Estimates from a network trained on simulations for materials that may not exist (not simulated directly):

## cubic CdF2(111) on top of cubic AlSb(110)
ML-r2SCAN+rVV10 results
remark: this method failed a lab check
work of separation: 1.15 J m-2

## Sr2ZnSb2 in Ibam, Sb_{i} defect, growth conditions giving the lowest defect formation energy
ML-r2SCAN+rVV10 with HSE06 band edges results
remark: further charges may be stable
energy of defect formation with the Fermi level at the gap centre: 2.00 eV

## Cu(Ti) alloy at 700 K
ML-DFT (r2SCAN) results
grain boundary segregation free energy: -0.43 eV

## Mo(B) alloy at 500 K
ML-DFT (r2SCAN) results
grain boundary segregation free energy: -2.97 eV

## Pb15PtTi16O48 in I4mm
ML-DFT (r2SCAN) results
bulk modulus: 79 GPa

## CaV6Fe2IrSe3 in C2
ML-DFT (r2SCAN) results
shear modulus: 51 GPa

## Hf2Ni2Bi in P4/mbm
ML-DFT (r2SCAN) results
shear modulus: 59 GPa

## amorphous Ti0.6La0.24Bi0.16Ox
ML-DFT (r2SCAN) results
remark: a learned potential made the glass
DC dielectric constant: 28.6

## MgAl2Si2O8 in P21
ML-DFT (r2SCAN) results
high-frequency dielectric constant ε∞: 2.35

## Ag3VSe4 in P-43m
ML-GW (G0W0 from r2SCAN) results
predicted bandgap: 1.72 eV

## MgPd deposited on GaP(100)
ML-r2SCAN with HSE06 band edges results
remark: this method failed a lab check
Ec − EF at the interface: 1.17 eV

## Sr2YVO6 in C2/m
ML-r2SCAN+U results
remark: without LO-TO splitting
ω_max(Γ): 796 1/cm

## Pnma Pd3B(010) on C2/c Ba2ZnO3(010)
ML-r2SCAN+rVV10 with HSE06 band edges results
remark: this method failed a lab check
Ec − EF at the interface: 2.64 eV

## La0.5Bi0.5Al0.25Sc0.75O3/LaScO3 heterojunction, strained to KNbO3 (001)
an ML model of a dielectric-dependent hybrid + SOC results
remark: this method failed a lab check
valence band offset ΔEv (positive if lower in LaScO3): 0.79 eV

## Sr2Sn in Pnma, Li_{Sr} defect
ML-hybrid DFT (HSE06) results
remark: further charges may be stable
(0/-1) acceptor level above the valence band: 0.00 eV

## CaPbV2O8 in C2/m
ML-hybrid DFT (HSE06) results
remark: without LO-TO splitting
ω_max(Γ): 962 1/cm